Machine-learning estimates, not calculations

Within ML-estimated HSE06, strontium at a hafnium site beside barium substituting for hafnium in monoclinic HfO2 (P21/c) is found to have a fixed-charge binding energy for Ba_Hf(0) + Sr_Hf(0) → Ba_Hf–Sr_Hf(0) of 1.71 eV.